Estimated by a model fitted to DFT

compound	theory	remark	work of separation [J/m²]
Hf₃AlN (010) deposited on MoSe₂ (0001)	ML-estimated r2SCAN+rVV10	this method failed a lab check: work of separation	1.7